Crystal, Space group, System, Functional, Result
monoclinic AlSi4Ni3Ir5, C2/m, -, ML-DFT (r2SCAN), resistivity at 300 K 26 μΩ cm
cubic IrZr3, Pm-3n, (111) facet, ML-r2SCAN+rVV10, surface energy 2.0 J/m²